Properties predicted by machine learning for known or invented materials (not simulated directly)

ML-HSE06 run on Ra5PtAs2O (Cmc21) finished: predicted Eg (direct) = 1.09 eV
ML-r2SCAN+U run on O11Si3V2 (C2/c) finished: predicted Eg (direct) = 2.57 eV
ML-HSE06 run on AgLaSe2 (R-3m) finished: predicted Eg (direct) = 2.86 eV
ML-r2SCAN+rVV10 run on Mn10H12BrNO4 (P-1) finished: predicted Eg (direct) = 1.31 eV
ML-HSE06 run on F8Y2Zn (I4/mmm) finished: predicted Eg (direct) = 8.24 eV
ML-r2SCAN+rVV10 run on BeHfN2 (I-42d) finished: predicted Eg (direct) = 2.86 eV
ML-r2SCAN+rVV10 run on CuCeKO6 (P21/c) finished: predicted Eg (direct) = 0.82 eV
ML-HSEsol run on InMg2NaTe4 (I-4) finished: predicted Eg (direct) = 2.51 eV
ML-HSE06 run on K2CaWO2(PO4)2 (P21) finished: predicted Eg (direct) = 5.17 eV
ML-r2SCAN+rVV10 run on AgCa2Cl6Na (R3) finished: predicted Eg (direct) = 4.25 eV
ML-r2SCAN run on BaCeNNiO5Se (P1) finished: predicted Eg (direct) = 0.81 eV
ML-GW (G₀W₀@HSE06) run on BaMg7Te15Zn7 (Pmn21) finished: predicted Eg (direct) = 2.99 eV
ML-HSE06 run on Ba6BrI2N3 (P213) finished: predicted Eg (direct) = 2.27 eV
ML-r2SCAN run on Lu2O5Ru (C2/c) finished: predicted Eg (direct) = 0.52 eV
ML-HSE06 run on O8Pd3V2 (P-6c2) finished: predicted Eg (direct) = 2.39 eV
ML-HSE06+D3 run on F5KMo2O4 (C2/c) finished: predicted Eg (direct) = 4.96 eV